Compound; Space group; Case; Functional; Remark; Result
orthorhombic Hf₆Ir₅Pd; Immm, no. 71; -; ML-r²SCAN; -; estimated band gap 0.0 eV
orthorhombic KAuSe; Cmcm, no. 63; substitutional fluorine impurity at the selenium site (F_Se); ML-HSE; further charges may be stable; transition level above valence band (0/-1) 1.2 eV